formula; space group; system; theory; remark; result
In₅RhLa; P4/mmm; In and Rh on each other's sites, charge: 0; ML-DFT (r2SCAN); -; defect formation energy E_form of a closely spaced antisite pair 2.4 eV
GaSi₁₁Ge₁₁AsO₄₈; Pbam; neutral oxygen vacancy, O-rich chemical potentials; ML-DFT (r2SCAN); -; energy of formation 2.6 eV
sodium dineptunate (Na₂Np₂O₇); P2₁/c; migration of the neptunium interstitial, ion charge: 4, path: the easiest; ML-HSE06 on a learned potential's paths; -; migration barrier 1.7 eV
amorphous tin indium zinc hafnium oxide (Sn₀.₆₅In₀.₁₅Zn₀.₁₄Hf₀.₀₆O₁.₇₈₅); -; -; ML-r2SCAN+rVV10; a learned potential made the glass; energy of formation -1.9 eV per atom
CdKP₃O₉; Immm; potassium vacancy (V_{K}) diffusion, ion charge: 1, path: the easiest; ML-HSE06 on a learned potential's paths; -; migration barrier 0.9 eV
GaGdK₂Te₄; P3̄m1; -; ML-r2SCAN+rVV10; -; hole effective mass 0.8 m0
amorphous Te-As-Al (16 at.% As and 12 at.% Al, balance Te); -; -; ML-r2SCAN with HSE06's shift; "a learned potential made the glass; this method failed a lab check"; predicted optical gap E_opt from Tauc extrapolation 0.7 eV
barium aluminum oxide (BaAl₂O₄); P6₃; aluminum-site titanium; ML-r2SCAN with HSE06 band edges; further charges may be stable; charge-state transition level (+1/0) referenced to the VBM 4.9 eV
Ir₄RhY₂Ge₃; P4̄m2; -; ML-DFT (r2SCAN); -; plasma energy ħω_p 2.9 eV
bilayer of CuPb₂O₂Br₂; -; -; ML-r2SCAN+rVV10; this method failed a lab check; work of adhesion 0.30 J/m²
B₂₅C₆N₂₅; Imm2; (501) surface plane, from the bulk band edges; ML-hybrid DFT (HSE06); -; ionisation energy 6.1 eV
β-Al1.5In0.5O3/β-In0.25Ga1.75O3 on β-Al1.5In0.25Ga0.25O3(001); -; -; an ML model of a dielectric-dependent hybrid+SOC; this method failed a lab check; CBO (β-In₀.₂₅Ga₁.₇₅O₃ relative to β-Al₁.₅In₀.₅O₃) -1.0 eV
Ra2HfGeS3; P4/nmm; -; ML-r2SCAN+rVV10; -; predicted energy gap 0.0 eV
AgLaSb₂; P4/nmm; La and Ag on each other's sites, charge: 0; ML-DFT (r2SCAN); -; defect formation energy E_form of a closely spaced antisite pair 3.3 eV
RbNdS₂(101̄4) on top of Cu(100), fit 2; -; -; ML-r2SCAN+rVV10; this method failed a lab check; interfacial work of separation 1.2 J/m²
AgSbF₆(110) on top of KMnF₃(110); -; -; ML-r2SCAN+rVV10; this method failed a lab check; interfacial work of separation 0.9 J/m²
Au₂₂Pt₈Pd₆La₃; Pm; -; ML-DFT (r2SCAN); -; plasma energy ħω_p 3.5 eV
CaBi₂/diamond(001) interface; -; -; ML-DFT (r2SCAN); -; interfacial energy σ 4.2 J/m²
Ga₃Tc₂Si; P4mm; -; ML-DFT (r2SCAN); -; modulus of elasticity in shear 103 GPa
Sn₆Ta₆V; P6/mmm; -; ML-DFT (r2SCAN); -; heat of formation 0.0 eV per atom
Ni₂Lu₅O₁₂; C2/m; -; ML-DFT (r2SCAN); -; heat of formation -2.8 eV per atom
LaCu₂(0001) on top of MgAl₂O₄(110); -; -; ML-r2SCAN+rVV10; this method failed a lab check; interfacial work of separation 1.5 J/m²
La6InTeN2; P63/mmc; -; ML-PBEsol+SOC; -; electron-phonon resistivity at 300 K 135 μΩ-cm
AgRbCs₂F₆; Fm3̄m; -; ML-DFT (r2SCAN); -; predicted energy gap 1.5 eV
amorphous Te-Ge-Si-Ga (26 at.% Ge, 15 at.% Si and 12 at.% Ga, balance Te); -; -; ML-r2SCAN+D3; a learned potential made the glass; predicted band gap excluding tail states 1.2 eV
Na2GdIO6; P21/c; -; ML-DFT (r2SCAN); -; ε_inf 3.5
ReZnTi₄B₇; R3m; -; ML-DFT-PBEsol; -; predicted energy gap 0.0 eV
amorphous silicon magnesium oxide (Si₀.₆₇Mg₀.₃₃O₁.₆₇); -; -; ML-r2SCAN+rVV10; a learned potential made the glass; energy of formation -3.0 eV per atom
Pm-3m NbO(100) on Pm-3m SrSiO3(110); -; -; ML-r2SCAN+rVV10; this method failed a lab check; interfacial work of separation 2.0 J/m²
SiO₂–crystalline IrW interface; -; -; ML-DFT (r2SCAN); "a learned potential made the glass; this method failed a lab check"; effective work function (EWF) 4.7 eV
In₂Zn₂N₃; P3̄m1; -; ML-DFT (r2SCAN); -; modulus of elasticity in shear 42 GPa
AcSbF₈; P2₁/m; -; ML-DFT (r2SCAN); -; hole effective mass 13 m0